{"formula": "CuHVO4", "sg": "R-3", "xc": "ML-hybrid DFT (HSE06)", "ε_inf": 3.63}
{"formula": "LiPaO3", "sg": "Pm-3m", "xc": "ML-DFT (r2SCAN)", "ion-clamped dielectric constant (r²SCAN)": 4.52}
{"formula": "InBiF6", "sg": "R-3", "xc": "ML-DFT (r2SCAN)", "ion-clamped dielectric constant (r²SCAN)": 2.52}
{"formula": "O6 Sc1 Y3", "sg": "Ia-3", "xc": "ML-DFT (r2SCAN)", "ion-clamped dielectric constant (r²SCAN)": 3.89}
{"formula": "anticotunnite Cs2Se", "xc": "ML-DFT (r2SCAN)", "ion-clamped dielectric constant (r²SCAN)": 3.81}
{"formula": "Cr9 In7 S24", "sg": "Cm", "xc": "ML-hybrid DFT (HSE06)", "ε_inf": 7.39}
{"formula": "Nd2 O5 Ti1", "sg": "P2_1/c", "xc": "ML-hybrid DFT (HSE06)", "ε_inf": 3.80}
{"formula": "As1 Ga27 P26", "sg": "F-43m", "xc": "ML-DFT (r2SCAN)", "ion-clamped dielectric constant (r²SCAN)": 9.3}